Estimated by a model fitted to DFT

a film of TbHg(110) [Pm-3m] on BaWO4(101) [I41/a] was studied in estimated r²SCAN+rVV10 (remark: this method failed a lab check: work of separation), where its work of separation equals 0.9 J/m².

Within estimated r²SCAN+rVV10, Os(0001)/MgO(001) (rock salt structure) (remark: this method failed a lab check: a work of adhesion's change between two substrates) is found to have a work of separation of 1 J/m².

Within estimated r²SCAN+rVV10, a film of LuIr2(111) [Fd-3m] on Fe3C(010) [Pnma] is found to have a work of separation of 5.1 J/m².

a film of HfGe2(010) [Cmcm] on AlGaN2(100) [Pmc21] [wurtzite (11-20)] was studied in estimated r²SCAN+rVV10 (remark: this method failed a lab check: work of separation), where its work of separation equals 2.9 J/m².

Within estimated r²SCAN+rVV10, a film of Cu(111) [Fm-3m] on W(100) [Im-3m] is found to have a work of separation of 4.1 J/m².

Within estimated r²SCAN+rVV10, Pnma SrRuO3(100) on Cmce BaSiN2(010) (remark: this method failed a lab check: work of separation) is found to have a work of separation of 1 J/m².

a film of Cs2PbCl6(100) [Fm-3m] on AgGaTe2(110) [I-42d] was studied in estimated r²SCAN+rVV10, where its work of separation equals 0.2 J/m².

a film of Co2MnGa(111) [Fm-3m] on BiSe2(10-1) [C2/m] was studied in estimated r²SCAN+rVV10 (remark: this method failed a lab check: work of separation), where its work of separation equals 2.5 J/m².

P-3m1 Ni2In3(0001) on P63mc PbI2(0001) was studied in estimated r²SCAN+rVV10 (remark: this method failed a lab check: work of separation), where its work of separation equals 0.3 J/m².

Within estimated r²SCAN+rVV10, Im-3m Fe(100) on P63/mmc MoS2(0001) (remark: this method failed a lab check: work of separation) is found to have a work of separation of 1.7 J/m².

Within estimated r²SCAN+rVV10, a film of IrSi(011) [Pnma] on YSe(100) [Fm-3m] is found to have a work of separation of 2.1 J/m².

a film of Y2BiO2(101) [I4/mmm] on ZrB2(11-20) [P6/mmm] was studied in estimated r²SCAN+rVV10, where its work of separation equals 1.8 J/m².

a film of Co(100) [Fm-3m] on Ni3Se2(11-20) [R32] was studied in estimated r²SCAN+rVV10, where its work of separation equals 3.2 J/m².

a film of Nb5Si3(100) [I4/mcm] on Hf3AlN(021) [Cmcm] was studied in estimated r²SCAN+rVV10, where its work of separation equals 3.9 J/m².

Within estimated r²SCAN+rVV10, P-3m1 Ta2C(01-11) on P63/mmc YCuO2(11-20) (remark: this method failed a lab check: work of separation) is found to have a work of separation of 1.8 J/m².

a film of TiC(100) [Fm-3m] on TaC(100) [Fm-3m] was studied in estimated r²SCAN+rVV10, where its work of separation equals 4.5 J/m².

a film of MgSe2(110) [Pa-3] on BN(110) [F-43m] was studied in estimated r²SCAN+rVV10, where its work of separation equals 0.6 J/m².

Within estimated r²SCAN+rVV10, a film of Ga(001) [Cmce] on AlTi4N3(0001) [P63/mmc] is found to have a work of separation of 3.8 J/m².

Rh(111)/CeO2(110) (fluorite structure) was studied in estimated r²SCAN+rVV10 (remark: this method failed a lab check: a work of adhesion's change between two substrates), where its work of separation equals 1.6 J/m².

Within estimated r²SCAN+rVV10, Imm2 Cu2SnTe3(101) on P-3m1 Sb2Te(0001) is found to have a work of separation of 0.5 J/m².

Within estimated r²SCAN+rVV10, I4/mcm W2B(001) on Fm-3m Mg2Si(111) (remark: this method failed a lab check: work of separation) is found to have a work of separation of 2.5 J/m².

P63/mmc Ti(0001) on Pnna GeAsSe(001) was studied in estimated r²SCAN+rVV10 (remark: this method failed a lab check: work of separation), where its work of separation equals 2.5 J/m².

Within estimated r²SCAN+rVV10, a film of Ba3MgNb2O9(10-12) [P-3m1] on InGaP2(100) [P-4m2] [zincblende (110)] is found to have a work of separation of 0.8 J/m².

a film of CrO2(110) [P42/mnm] on BaZrO3(100) [Pm-3m] was studied in estimated r²SCAN+rVV10 (remark: this method failed a lab check: work of separation), where its work of separation equals 1.1 J/m².